Neural-network predictions for real and hypothetical materials.

Q: What does ML-r²SCAN+rVV10 shifted to the HSE06 gap give for Mg$_4$AlIn$_3$Ga$_4$Te$_8$Se$_8$ (space group R-3m)?
A: The estimated absorption onset relative to the band gap is 0.40 eV.

Q: What does ML-r²SCAN+U shifted to the HSE06 gap give for LiCoPtO$_4$ (space group Imma)?
A: The estimated absorption onset relative to the band gap is 0.30 eV.

Task: estimate the ML-r²SCAN+rVV10 shifted to the HSE06 gap result for Na$_2$LaEuTlCl$_9$ (space group C2/m).
Answer: estimated absorption onset relative to the band gap 0.06 eV

Q: What does ML-r²SCAN+rVV10 shifted to the HSE06 gap give for NH$_4$Al(NH$_3$)F$_4$ (space group C2/m)?
A: The estimated absorption onset relative to the band gap is 0.40 eV.